Compound  Space group  Functional  Result
P₃Pd₈Rh₈  #139  ML-r2SCAN, quasi-harmonic to first order  average linear CTE at 300 K (r2SCAN) 10.5 ×10⁻⁶ K⁻¹
Bi₂Fe₄MoO₁₄Sb  #165  ML-r2SCAN  mean linear CTE at 300 K 8.1 ×10⁻⁶ K⁻¹
MgMn3P4  Pnma  ML-r2SCAN, quasi-harmonic to first order  average linear CTE at 300 K (r2SCAN) 13.1 ×10⁻⁶ K⁻¹
intermetallic Ti₂InCo  #194  ML-r2SCAN+rVV10, quasi-harmonic to first order  average linear CTE at 300 K (r2SCAN) 9.7 ×10⁻⁶ K⁻¹